Surrogate-model predictions

P-3m1 SnSe2(0001) on Pnma SrHfO3(001) was studied in ML-r2SCAN+rVV10, where its ideal work of separation equals 0.36 J m-2.

FeSi (100) on top of RuSe2 (100) was studied in ML-r2SCAN+rVV10, where its ideal work of separation equals 2.71 J m-2.

the interface between Al (001) and LiCl (001) was studied in ML-r2SCAN+rVV10 (remark: this method failed a lab check: a work of adhesion's change between two substrates), where its ideal work of separation equals 0.24 J m-2.

Sn (100) on top of BaAg2 (011) was studied in ML-r2SCAN+rVV10, where its ideal work of separation equals 1.12 J m-2.

Within ML-r2SCAN+rVV10, WC (11-20) on top of trigonal SiO2 (10-11) (remark: this method failed a lab check: work of separation) is found to have an ideal work of separation of 2.69 J m-2.

Ti3SiC2 (0001) on top of AgCu2PS4 (010) was studied in ML-r2SCAN+rVV10 (remark: this method failed a lab check: work of separation), where its ideal work of separation equals 3.22 J m-2.

Pd2Si (10-10) on top of Ni5Ge3 (100) was studied in ML-r2SCAN+rVV10, where its ideal work of separation equals 3.45 J m-2.

TaB (001) on top of AlTaO4 (010) was studied in ML-r2SCAN+rVV10 (remark: this method failed a lab check: work of separation), where its ideal work of separation equals 2.41 J m-2.